# Learned estimates of DFT results for real and hypothetical materials (not simulated directly)

ML-r2SCAN+rVV10 with HSE06 band edges predicts that AlGaN2(010) [Pmc2_1] [wurtzite (10-10)] deposited on SrHBr(001) [P4/nmm] has a valence band offset ΔE_v (positive if lower in the substrate) of 0.42 eV.
ML-r2SCAN+rVV10 with HSE06 band edges gives CuI(110) [F-43m] deposited on AlAs(110) [F-43m] a valence band offset ΔE_v (positive if lower in the substrate) of 0.03 eV.
ML-r2SCAN+rVV10 with HSE06 band edges predicts that CsH(110) [Fm-3m] deposited on Sc2S3(001) [Fddd] has a valence band offset ΔE_v (positive if lower in the substrate) of 0.06 eV.
ML-r2SCAN+rVV10 with HSE06 band edges gives La2SiO5(10-1) [P2_1/c] deposited on Ge3N4(0001) [P6_3/m] a valence band offset ΔE_v (positive if lower in the substrate) of -1.59 eV.